Predictions of a model fitted to DFT for materials that may not exist (not calculations).

With ML-r²SCAN+rVV10 with HSE06 band edges, we obtain for a film of CuZn(110) on corundum-structured alumina(11−20) an n-type SBH of 3.24 eV. With ML-DFT-r2SCAN, we obtain for Y3Mn6Fe2Ge6 (space group P-31m, trigonal) an unscreened plasma frequency of 1.67 eV. With ML-r²SCAN+rVV10, we obtain for Rb2YNpTe4 (space group P2/m, monoclinic) an estimated band gap of 1.06 eV. Calculations on the G-phase Hf6Ni16Si7(110) surface with an ML model of the study of adsorption in HSE06+D4 (starting from r²SCAN's structures) yield a HSE06-D4 E_ad of S of -3.74 eV. With ML-DFT-r2SCAN, we obtain for Co2Sn (space group P63/mmc) a bulk modulus B of 133 GPa. Calculations on 1L-ZrS2 contacted by 1T-TaS2 with ML-r²SCAN+rVV10 with HSE06 band edges (remark: this method failed a lab check) yield an n-type SBH of 0.35 eV. With ML-HSE06+SOC, we obtain for the In0.1875Ga0.8125As0.75P0.25–Al0.8125Ga0.1875As0.625Sb0.375 heterointerface, pseudomorphic on Al0.625Ga0.375As(001) (remark: this method failed a lab check) an electron barrier from the first layer into the second layer of 0.20 eV. With ML-r²SCANh, we obtain for Rb2Y2Ti3CO12 (space group P21/m, monoclinic) a high-frequency dielectric constant of 3.46.